{"formula": "trigonal CoGa₅(InO₃)₆", "sg": "P321", "xc": "ML-DFT-HSE06", "estimated Eg [eV]": 3.18}
{"formula": "KTaO₃/Ca₀.₅Pb₀.₅SnO₃ interface on a (001) NdGaO₃ substrate", "xc": "an ML model of a dielectric-dependent hybrid with spin–orbit coupling", "remark": "this method failed a lab check", "valence band offset (first layer relative to the second layer) [eV]": -1.13}
{"formula": "Zr2CoAg", "sg": "P4/mmm", "xc": "ML-DFT-r2SCAN", "estimated Eg [eV]": 0.00}
{"formula": "hexagonal Mn₂Co₁₆Ge₁₃", "sg": "P6/mmm", "case": "cobalt–manganese anti-site defect pair, charge: 0", "xc": "ML-DFT-r2SCAN", "swap energy ΔE_swap for two nearby atoms [eV]": 0.73}
{"formula": "(1 2 -1)-oriented monoclinic Bi₄As₃PS₁₂ surface", "sg": "C2/c", "xc": "ML-r2SCAN+rVV10", "ionisation energy [eV]": 5.74}
{"formula": "a-Ge₂₆Sb₅S₆₉", "xc": "an ML model of a learned potential", "density [g/cc]": 2.56}
{"formula": "Cd(0001) in contact with ZnWO₄(010)", "xc": "ML-r2SCAN+rVV10", "remark": "this method failed a lab check", "work of separation [J m⁻²]": 0.49}
{"formula": "amorphous Sc0.9Si0.1O1.13N0.28 on GaN", "xc": "ML-r2SCAN with hybrid band edges", "remark": "a learned potential made the glass; this method failed a lab check", "conduction band offset (CBO, the insulator relative to the semiconductor) [eV]": 1.56}
{"formula": "Au", "case": "Ta at infinite dilution", "xc": "ML-DFT-r2SCAN", "solution energy relative to the elemental solute [eV]": 0.41}
{"formula": "film of Co₃Ti on amorphous Al₂O₃", "xc": "ML-DFT-r2SCAN", "remark": "a learned potential made the glass; this method failed a lab check", "effective metal work function [eV]": 4.19}
{"formula": "a-(Ta₂O₅)₀.₆₆₇(WO₃)₀.₃₃₃", "xc": "ML-r2SCAN+rVV10", "remark": "a learned potential made the glass", "Young's modulus (Y) [GPa]": 75}
{"formula": "orthorhombic Cu₃TcO₄", "sg": "Cccm", "xc": "ML-r2SCAN+U", "modulus of rigidity [GPa]": 27.5}
{"formula": "a-(TiO₂)₀.₇₉₅(Ta₂O₅)₀.₂₀₅", "xc": "ML-DFT-r2SCAN", "remark": "a learned potential made the glass", "static relative permittivity": 26.1}
{"formula": "Pm-3m LaPd3(110) on F-43m LiAlSi(110)", "xc": "ML-r2SCAN+rVV10 with HSE06 band edges", "remark": "this method failed a lab check", "barrier height ΦBn [eV]": 0.35}
{"formula": "tetragonal CaZnZr₂N₄", "sg": "P-4m2", "xc": "ML-DFT-r2SCAN", "electron effective mass m* [m_e]": 0.45}
{"formula": "a-(Ta₂O₅)₀.₃₀₆(HfO₂)₀.₅₀₇(Sc₂O₃)₀.₁₈₇", "xc": "ML-r2SCAN+rVV10", "remark": "a learned potential made the glass", "E_form [eV per atom]": -3.44}
{"formula": "film of crystalline Ni₃Ir on amorphous HfSiO₄", "xc": "ML-DFT-r2SCAN", "remark": "a learned potential made the glass; this method failed a lab check", "effective metal work function [eV]": 5.03}
{"formula": "monoclinic FrEuPS₄", "sg": "P2₁/m", "xc": "ML-r2SCAN+rVV10", "valence-band hole effective mass [m_e]": 23.2}
{"formula": "Nb4Bi12MoSe28S", "sg": "R3m", "xc": "ML-r2SCAN+rVV10", "E_f [eV per atom]": -0.52}
{"formula": "GaAs/GaSb interface on a (001) GaSb substrate", "xc": "ML-HSE06 with spin–orbit coupling", "remark": "this method failed a lab check", "conduction band offset (second layer relative to the first layer) [eV]": 0.76}
{"formula": "ErNiSb(110) [F-43m] with an Ir(100) [Fm-3m] overlayer", "xc": "ML-r2SCAN+rVV10", "remark": "this method failed a lab check", "work of separation [J m⁻²]": 4.03}
{"formula": "tetragonal K₂MgSiO₄", "sg": "P4₂/mcm", "xc": "ML-DFT-HSE06", "estimated Eg [eV]": 5.68}
{"formula": "TaC in contact with AlGaN₂(10-10)", "xc": "ML-r2SCAN with HSE06 band edges", "remark": "this method failed a lab check", "barrier height ΦBn [eV]": 1.46}
{"formula": "orthorhombic LiZn₄Si₃As₇", "sg": "P2₁2₁2₁", "case": "As vacancy defect", "xc": "ML-r2SCAN with HSE06 band edges", "remark": "further charges may be stable", "(0/-) charge transition level above the VBM [eV]": 0.63}